Surrogate-model predictions

monoclinic zirconium(IV) oxide, $\mathrm{In_{Zr}}$–$\mathrm{S_{O}}$ pair
functional: ML-estimated HSE
binding energy E$_{b}$ ($\mathrm{In_{Zr}}$[-] + $\mathrm{S_{O}}$[4+] → ($\mathrm{In_{Zr}}$–$\mathrm{S_{O}}$)[3+], energy released on pairing): 1.55 eV

C (carbon) (Fd$\bar{3}$m), complex formed by a substitutional P atom and interstitial vanadium
functional: estimated HSE
binding energy E$_{b}$ ($\mathrm{P_{C}}$[0] + $\mathrm{vanadium_{i}}$[-] → ($\mathrm{P_{C}}$–$\mathrm{vanadium_{i}}$)[-], energy released on pairing): 2.62 eV

wurtzite AlN (P63mc), In on Al's site next to a vacancy of N
functional: ML-predicted HSE
binding energy E$_{b}$ (E$_{F}$ at the VBM, energy released on pairing): 0.39 eV

GaAs (gallium monoarsenide), $\mathrm{Mo_{Ga}}$–$\mathrm{V_{Ga}}$ pair
functional: surrogate HSE
binding energy E$_{b}$ ($\mathrm{Mo_{Ga}}$[+] + $\mathrm{V_{Ga}}$[2-] → ($\mathrm{Mo_{Ga}}$–$\mathrm{V_{Ga}}$)[-], energy released on pairing): 1.24 eV

alpha-quartz SiO2 (P3221), Y on Si's site next to Zr on Si's site
functional: estimated HSE
binding energy E$_{b}$ ($\mathrm{Y_{Si}}$[0] + $\mathrm{Zr_{Si}}$[0] → ($\mathrm{Y_{Si}}$–$\mathrm{Zr_{Si}}$)[0], energy released on pairing): 0.42 eV

4H-carborundum, $\mathrm{Zr_{C}}$–$\mathrm{V_{C}}$ pair
functional: ML-estimated HSE
binding energy E$_{b}$ ($\mathrm{Zr_{C}}$[0] + $\mathrm{V_{C}}$[2+] → ($\mathrm{Zr_{C}}$–$\mathrm{V_{C}}$)[2+], energy released on pairing): 1.92 eV

InGaZnO$_{4}$ (indium gallium zinc oxide) (P2/m), $\mathrm{Ca_{Ga}}$–$\mathrm{Hf_{In}}$ pair, long-range-ordered alloy
functional: ML-HSE
binding energy E$_{b}$ ($\mathrm{Ca_{Ga}}$[-] + $\mathrm{Hf_{In}}$[+] → ($\mathrm{Ca_{Ga}}$–$\mathrm{Hf_{In}}$)[0], energy released on pairing): 0.44 eV

α-aluminum(III) oxide, $\mathrm{Cu_{Al}}$–$\mathrm{N_{O}}$ pair
functional: surrogate HSE
binding energy E$_{b}$ (neutral pair from neutral constituents, energy released on pairing): 1.31 eV

ordered Hf$_{0.5}$Zr$_{0.5}$O$_{2}$ (Pc), $\mathrm{B_{Hf}}$–$\mathrm{Ca_{Zr}}$ pair, long-range-ordered alloy
functional: surrogate HSE
binding energy E$_{b}$ ($\mathrm{B_{Hf}}$[0] + $\mathrm{Ca_{Zr}}$[0] → ($\mathrm{B_{Hf}}$–$\mathrm{Ca_{Zr}}$)[0], energy released on pairing): 1.48 eV

c-boron nitride, $\mathrm{Al_{B}}$–$\mathrm{Cu_{i}}$ pair
functional: estimated HSE
binding energy E$_{b}$ (E$_{F}$ at midgap, energy released on pairing): 0.23 eV

wurtzite GaN (P63mc), Sn on Ga's site next to interstitial N
functional: estimated HSE
binding energy E$_{b}$ (E$_{F}$ at the CBM, energy released on pairing): 0.68 eV

β-Ga2O3 (C2/m), P on Ga's site next to a vacancy of Ga
functional: ML-predicted HSE
binding energy E$_{b}$ ($\mathrm{P_{Ga}}$[2+] + $\mathrm{V_{Ga}}$[2-] → ($\mathrm{P_{Ga}}$–$\mathrm{V_{Ga}}$)[0], energy released on pairing): 2.07 eV